Output of a DFT surrogate for possibly hypothetical materials.

- La3AcO6 [R-3, rhombohedral]: ML-DFT-HSE06 estimated band gap E_g 5.02 eV